* SrMn₂ZnIr₂O₁₂ (No. 5): ML-r²SCAN+U Poisson's ratio 0.304
* Ca4Ga (P4/nbm), neutral Ga vacancy, Ga-rich: ML-DFT (r2SCAN) ΔE_f without atomic relaxation 1.49 eV
* Ba₂Al₉Ga₃Fe₉Ni₃ (No. 71): ML-DFT (r2SCAN) saturation magnetic polarisation J_s 0.219 T
* Mg₄Te₃O (No. 31): ML-r²SCAN+rVV10 specific heat capacity at constant volume c_V (T = 298 K) 0.363 kJ/(kg K)